Estimates, from a fitted model

# ML-estimated elastic constant C11 [GPa]
intermetallic MnVFe | 220
intermetallic LiNdIr5 | 276
SrS0.2Se0.8 | 101
Zn0.92Al0.08 (R-3m) | 139
intermetallic Dy0.4Er0.6 | 78
magnesium strontium ruthenium oxide (MgSr8Ru2O13) | 170
Te0.9Se0.1 | 34.4
Rb3GeF7 | 51
ErI3O9 | 73
CsCd0.8Sr0.2F3 | 94
BaHF3 (Pm-3m) | 55
rhombohedral europium oxyfluoride | 208
Sb0.01Zr0.99 (P63/mmc) | 142
MoNbTi | 261
Cu0.9977Ag0.0023 (Fm-3m) | 169
TbBa2AsO6 | 253